Machine-learning estimates, not calculations

| Formula | Symmetry | System | Method | Remark | Result |
|---|---|---|---|---|---|
| W | Im-3m | O(W) diffusing via V(W), bcc | surrogate r2SCAN | - | hopping barrier for long-range diffusion 1.77 eV |
| quartz-type GeO2 | - | Lu on Ge's site next to interstitial H | estimated HSE06 | - | charge-conserving binding energy for Lu_Ge(-1) + H_i(+1) → Lu_Ge–H_i(0) 1.5 eV |
| CdTe | F-43m | palladium migration by the interstitial mechanism, zinc-blende, charge +2 | surrogate r2SCAN | - | hopping barrier for long-range diffusion 0.6 eV |
| wurtzite AlN | P63mc | Sr occupying one Al site as a nearest neighbour of interstitial Cl | ML-estimated HSE06 | shallow levels aren't counted | (0/-1) level measured from the valence band maximum 3.67 eV |
| zinc-blende GaP | - | Ag on Ga's site next to a vacancy of P | surrogate HSE06 | shallow levels aren't counted | +1/-1 thermodynamic level (from VBM) 0.69 eV |
| diamond cubic Si | Fd-3m | nearest-neighbor pair of an extra, interstitial iron atom and sulfur substituting for silicon | surrogate HSE06 | - | binding energy (positive if they attract) (Fermi level at the conduction band's bottom) 0.96 eV |
| ferroelectric orthorhombic HfO2 | - | Y on the Hf site beside a Nb_Hf substitution | estimated HSE06 | shallow levels aren't counted | +1/0 ionization level above the VBM 0.45 eV |
| rutile TiO2 | - | I(O) diffusing via V(O), q = +3 | ML-estimated r2SCAN | - | diffusion barrier 2.05 eV |
| MgO | Fm-3m | one Ge atom in place of a host Mg atom with the Cd-on-Mg substitution as its nearest neighbour | ML-estimated HSE06 | - | fixed-charge binding energy (q = 0) 0.2 eV |
| bixbyite In2O3 | - | phosphorus substituting for indium beside chlorine replacing an oxygen atom | estimated HSE06 | - | binding energy for Cl_O(+1) + P_In(0) → Cl_O–P_In(+1) 0.73 eV |
| wurtzite ZnO | P63mc | substitutional S on the O site with Ti substituting for Zn as its nearest neighbour | surrogate HSE06 | - | binding energy (positive if they attract) (S_O(0) + Ti_Zn(+2) → S_O–Ti_Zn(+2)) -0.16 eV |
| 4H-SiC | - | one C atom in place of a host Si atom adjacent to a single Li atom replacing C | ML-HSE06 | shallow levels aren't counted | E(-1/-2) − E_VBM 2.02 eV |
| bixbyite Sc2O3 | - | Be on Sc's site next to Sn on Sc's site | surrogate HSE06 | - | binding energy for E_F pinned at mid-gap 0.44 eV |
| beta-Si3N4 | P63/m | Li_Si-Na_Si pair | surrogate HSE06 | - | binding energy of the complex formed via Li_Si(-3) + Na_Si(-3) → Li_Si–Na_Si(-6) -2.91 eV |
| cubic Y2O3 | Ia-3 | Sc on Y's site next to interstitial N | surrogate HSE06 | - | pair binding energy at total charge +1 0.54 eV |
| α-quartz SiO2 | - | Ga on Si's site next to Sc on Si's site | ML-predicted HSE06 | - | binding energy (positive if they attract) (Ga_Si(0) + Sc_Si(+1) → Ga_Si–Sc_Si(+1)) 1.03 eV |
| C | Fd-3m | Cl_i-F_i pair | estimated HSE06 | - | binding energy, neutral complex from neutral partners 5.35 eV |
| zinc-blende SiGe | F-43m | As on Ge's site next to vanadium (V, which isn't a vacancy) on Ge's site, an ordered alloy | ML-estimated HSE06 hybrid DFT | shallow levels aren't counted | (+2/0) charge transition level above the VBM 0.21 eV |
| zinc-blende ZnS | - | P on the Zn site beside a F_S substitution | estimated HSE06 | - | pair binding energy at total charge +1 1.05 eV |
| Cu2O | - | Sn on interstitial sites carrying total charge +2, cuprite | estimated HSE06 | - | diffusion barrier 0.79 eV |
| InGaZnO4 | P2/m | As on the O site paired with Sr substituting for Ga, an ordered alloy | ML-estimated HSE06 | shallow levels aren't counted | position of the +4/+2 level above the VBM 1.31 eV |
| α-Al2O3 | - | Ti-on-Al substitution with one Se atom in place of a host O atom as its nearest neighbour | ML-predicted HSE06 | - | binding energy of the pair in charge state +3 -0.54 eV |
| 2H-MoS2 | P63/mmc | Ca_Mo-Se_S pair | ML-estimated HSE06 | - | complex binding energy with E_F at the conduction band's bottom -0.05 eV |
| wurtzite GaN | - | P_N substitutional defect directly beside one Te atom in place of a host N atom | surrogate HSE06 | - | binding energy, neutral complex from neutral partners 0.05 eV |